Machine-learning estimates, not calculations

| Compound | Case | Method | Remark | Charge-state transition level (+3/+2) referenced to the VBM [eV] |
|---|---|---|---|---|
| monoclinic hafnium dioxide | pair made of the K interstitial and substitutional Mo on the Hf site (Kᵢ–Mo_Hf) | ML-estimated DFT-HSE06 | shallow levels aren't counted | 2.4 |